Estimates, from a fitted model

For each compound: ML-estimated highest phonon frequency [meV]; ML-estimated heat of formation [eV/atom]; ML-estimated total thermal conductivity [W/(cm K)]; ML-estimated average atomic volume [Å³]; ML-estimated nanoindentation hardness [GPa]
Ca₂H₈TaO₈, 395 -1.89 0.014 9.15 2.13
LuKSe₂, 23.4 -1.94 0.030 27.7 1.70
Nd2Sn2S7, 42.9 -1.40 0.011 22.1 3.14
I₂O₇, 113 -0.14 0.056 14.39 2.98
TaZnO3, 103 -2.50 0.023 12.81 8.4
SmNbSe4, 33.3 -1.36 0.011 24.3 2.38
Ca0.24Zn0.76O, 73.4 -2.13 0.068 12.82 4.77
Rb₃BrS, 21.4 -1.51 0.009 39.8 0.437
K₁.₉₉Na₀.₀₁O₂, 95.7 -1.29 0.016 19.04 1.23
ZnCa₂TeO₆, 92.7 -2.37 0.026 11.79 7.8
FeH₃O₃, 405 -1.26 0.048 8.04 4.08
BiGa₃Dy₄O₁₂, 89.2 -2.90 0.020 12.76 8.5
BiSbSeO₆, 103 -1.28 0.018 14.29 3.60
NaSrBS₃, 106 -1.42 0.015 22.0 2.01
VGeO₄, 108 -2.22 0.061 9.99 11.8
K₃Sb₂Cl₉, 37.8 -1.52 0.0056 30.7 0.58
Zn₃Hf₂Te₆, 26.2 -0.76 0.012 28.0 1.66
O₇Pb₂Ru₂, 81.9 -1.16 0.027 12.75 6.0
Pb₃Sr₄O₁₀, 76.4 -2.09 0.014 14.99 5.1
Zr₂Y₂O₇, 96.9 -3.84 0.022 13.08 12.5
Mn₂Cr, 38.4 -0.08 0.08 12.20 7.0
AuS₃, 56.8 0.04 0.035 22.6 1.39
YbSi, 41.3 -0.73 0.15 21.4 4.81
Zn2Si, 32.6 -0.06 0.09 17.36 6.0